Machine-learning estimates, not calculations

According to ML-estimated r²SCAN, Ag_i diffusion in monoclinic zirconium dioxide (No. 14) (charge state 0) has a migration barrier of 1.95 eV.